Task: estimate the ML-DFT-PBEsol result for CaAu2ZnAl [I-4m2].
Answer: resistivity ρ at 300 K 14.1 μΩ-cm

Q: What does ML-HSE06 with spin–orbit coupling give for the junction between In0.375Ga0.625As0.3125P0.6875 and Al0.125Ga0.875As0.8125P0.1875, coherently strained to (001)-oriented GaAs (remark: this method failed a lab check)?
A: The CBM of Al0.125Ga0.875As0.8125P0.1875 relative to In0.375Ga0.625As0.3125P0.6875 is 0.13 eV.